Surrogate-model predictions

α-quartz SiO2 in P3221, Sr on Si's site next to interstitial Cu; ML-estimated HSE06; binding energy (positive if bound) for neutral defects 6.84 eV
monoclinic Ga2O3, complex formed by a magnesium-on-gallium substitution and an interstitial chromium atom; estimated HSE06; binding energy (positive if bound) for Mg_Ga′ + Cr_i^•• → (Mg_Ga-Cr_i)^• 1.17 eV
4H-SiC, complex formed by a magnesium-on-silicon substitution and an interstitial nitrogen atom; surrogate HSE06 (remark: shallow levels aren't counted); trap level Et − Ev (1+/0) 0.57 eV
HfO2 in Pca21, N migration by the interstitial mechanism, polar orthorhombic, charge -3; estimated HSE06; migration barrier 1.3 eV
wurtzite GaN in P63mc, hexagonal, complex formed by a lutetium-on-gallium substitution and an interstitial vanadium atom; estimated HSE06; binding energy (positive if bound) for Fermi energy at the valence band edge 0.26 eV
A-type La2O3, complex formed by a niobium-on-lanthanum substitution and an interstitial carbon atom; ML-estimated HSE06 (remark: shallow levels aren't counted); trap level Et − Ev (2+/0) 3.27 eV
diamond (C), chlorine-vacancy complex; surrogate HSE06; binding energy (positive if bound) for Cl_C^• + V_C′ → (Cl_C-V_C)^× 8.61 eV
zinc-blende SiGe, complex formed by a boron-on-germanium substitution and an interstitial nitrogen atom, ordered alloy phase; estimated HSE06; binding energy (positive if bound) for B_Ge′ + N_i^• → (B_Ge-N_i)^× 1.05 eV
tetragonal SrTiO3 in I4/mcm, F on O's site next to Re on Ti's site; estimated HSE06; binding energy (positive if bound) for Fermi level at the host's own trapped hole's level -0.26 eV
diamond cubic Si in Fd-3m, cubic, complex formed by a substitutional silver atom and an interstitial nitrogen atom; ML-predicted HSE06; binding energy (positive if bound) for neutral defects 1.45 eV
baddeleyite (ZrO2), complex formed by a barium-on-zirconium substitution and an interstitial nickel atom; surrogate HSE06; binding energy (positive if bound) for Fermi energy at the conduction band edge 0.22 eV
wurtzite AlN, complex formed by a tin-on-aluminum substitution and an interstitial sodium atom; ML-predicted HSE06; binding energy (positive if bound) for Sn_Al′ + Na_i′ → (Sn_Al-Na_i)′′ 1.2 eV